Estimates for ideal, clean interfaces

Compound; Method; Remark; Work of separation [J m⁻²]
tetragonal TaO₂ (101)/hexagonal WC (112̄0) interface; ML-estimated r2SCAN+rVV10; -; 4
tetragonal Gd₂BiO₂ (101)/orthorhombic BiGaO₃ (001) interface; ML-estimated r2SCAN+rVV10; this method failed a lab check: work of separation; 1.4
rhombohedral PdCoO₂ (011̄2)/tetragonal CuGaSe₂ (101) interface; ML-estimated r2SCAN+rVV10; this method failed a lab check: work of separation; 1.1
cubic Y₂C₃ (110)/TiSi₂ (001) (Fddd) interface; ML-estimated r2SCAN+rVV10; -; 2.2